Estimates, from a fitted model

Key facts about Sr4Be3Ga4Te3S10
• ML-estimated ion-clamped dielectric constant: 5.7

Li3AgTe2's ML-estimated optical dielectric constant is 6.4.

Fm3̄m La₀.₀₃O₁.₂Ti₀.₉₇ / ML-estimated optical dielectric constant / 9.3